Estimated by a model fitted to DFT

ML-estimated r2SCAN+rVV10 run on cubic SrZrO3 (100)/BiInO3 (110) stack finished: work of separation = 1.53 J/m^2
ML-estimated r2SCAN+rVV10 run on SnTe (111)/Mg4Ta2O9 (0001) stack finished: work of separation = 0.41 J/m^2